Approximate values from a learned model (not first-principles results):

We ran ML-DFT-r2SCAN on LaAlCo<sub>2</sub>Ge<sub>2</sub> (space group P4mm) and found that its modulus of elasticity in shear is 56 GPa.

When TiNiPd2 (space group P4/mmm) is calculated with ML-DFT-r2SCAN, the estimated bandgap energy is 0.00 eV.

When the (01-11) surface of Cu2SnSiS4 (space group P3121) is calculated with ML-r²SCAN+rVV10, the ionization potential is 5.22 eV.

When Cs<sub>5</sub>InPb<sub>8</sub> (space group R-3m) is calculated with ML-DFT-HSE06, the estimated bandgap energy is 0.65 eV.

When TiNbGe<sub>4</sub> (space group F222) is calculated with ML-DFT-r2SCAN, the compression modulus is 138 GPa.

When amorphous Nb<sub>0.86</sub>Ta<sub>0.14</sub>O<sub>x</sub>N<sub>y</sub> (N/(N+O) = 0.46) is calculated with ML-r²SCAN+rVV10 (remark: a learned potential made the glass), the material density is 5.55 g/cm³.

When the Sc(0001)/WSi<sub>2</sub>(101) (molybdenum disilicide structure) interface is calculated with ML-r²SCAN+rVV10 (remark: this method failed a lab check), the work of separation (WoS) is 3.97 J/m2.

When La<sub>5</sub>N<sub>4</sub>H (space group C2/m) is calculated with ML-r²SCAN+rVV10, the modulus of elasticity in shear is 58 GPa.